Surrogate-model predictions for possibly hypothetical materials (not first-principles results).

When S/Y site exchange in Y4S3 (Cmmm) (charge: 0) is calculated with ML-r2SCAN, the defect formation energy E_form of a closely spaced antisite pair is 6.9 eV.
We ran ML-r2SCAN on V4Mo2Ag3 (Fmmm) and found that its formation enthalpy is 0.1 eV per atom.